Surrogate-model predictions

Task: estimate the ML-estimated HSE06 hybrid DFT result for the complex formed by C replacing O and P replacing Hf (C_O–P_Hf) in baddeleyite-type hafnium dioxide.
Answer: binding energy Eb (> 0 is attractive) for C_O•• + P_Hf• → (C_O–P_Hf)••• 2.89 eV

Task: estimate the estimated HSE06 hybrid DFT result for As on O's site next to Sb on Al's site in alpha-Al2O3 (R-3c) (remark: shallow levels aren't counted).
Answer: double donor level (+/2+) above Ev 2.18 eV

Q: What does ML-estimated HSE06 hybrid DFT give for the complex formed by Hf replacing C and a N interstitial (Hf_C–N_i) in 4H-silicon carbide?
A: The binding energy Eb (> 0 is attractive) for p-type limit, EF = Ev is 0.79 eV.